crystal  method  remark  ideal work of separation (W_sep) [J m-2]
Pm-3m FeCo(110) on Pnma IrSi(010)  ML-r2SCAN+rVV10  this method failed a lab check  4.20
P63/mmc Zr2N2S(0001) on I41/amd TiO2(112)  ML-r2SCAN+rVV10  this method failed a lab check  1.53
cubic Rb₂SnCl₆(110)/rock-salt KH(110) stack  ML-r2SCAN+rVV10  this method failed a lab check  0.31
Fm-3m LaSe(100) on Fm-3m ZrN(100)  ML-r2SCAN+rVV10  this method failed a lab check  1.03
I-42m Cu2ZnSiTe4(110) on I-42d ZnSnAs2(110), fit 2  ML-r2SCAN+rVV10  this method failed a lab check  0.75
cubic BN(110)/tetragonal TmOI(001) stack  ML-r2SCAN+rVV10  this method failed a lab check  0.25
tetragonal MnF₂(101)/orthorhombic TaVO₅(100) stack, fit 2  ML-r2SCAN+rVV10  this method failed a lab check  0.85
hexagonal CdS(112̄0)/tetragonal CuGaSe₂(101) stack  ML-r2SCAN+rVV10  this method failed a lab check  0.50